{"compound": "magnesium zinc antimonide Mg12ZnSb3", "space_group": "#123", "method": "ML-r2SCAN meta-GGA", "least unscreened plasma energy over polarisations [eV]": 4.8}